Compound	Space group	System	Method	Result
SrMnSbF	P4/nmm	-	ML-r2SCAN meta-GGA	modulus of elasticity in tension 72 GPa
hexagonal Ga2S3	P61	-	ML-r2SCAN meta-GGA	largest longitudinal piezoelectric voltage constant 25 mV m/N
tetragonal Cu3Nb4	I4/mmm	-	ML-r2SCAN meta-GGA	B 172 GPa
tetragonal La2EuTe4	I-42d	300 K	ML-r2SCAN meta-GGA	percentage of κ_lat carried by phonon coherences 12.2
orthorhombic La4PdSn3	Cmmm	-	ML-r²SCAN+rVV10	stiffness coefficient c13 46 GPa
Tl3BeMn6Cl15	P321	-	ML-HSE06 hybrid DFT	estimated minimum vertical gap between the valence and conduction bands 4.75 eV
trigonal RbCuCdS2	P3121	-	ML-r²SCAN+rVV10	estimated minimum vertical gap between the valence and conduction bands 1.66 eV
cubic Cs3KI4	Im-3m	-	ML-r²SCAN+rVV10	density 3.84 g cm⁻³
monoclinic Sr2La2Hf3SiO9	C2	-	ML-r2SCAN meta-GGA	max. phononic bandgap width 48 cm-1
MgZrIn2	Fm-3m	-	ML-r2SCAN meta-GGA	fraction of daylight transmitted by a 10-nm-thick film 19.6 %
orthorhombic ScCuZrS4	Imma	-	ML-r2SCAN meta-GGA	Poisson's ratio ν 0.304
Al(111) bonded to baddeleyite-type ZrO2(−111)	-	-	ML-r²SCAN+rVV10	vertical distance across the interface 1.71 Å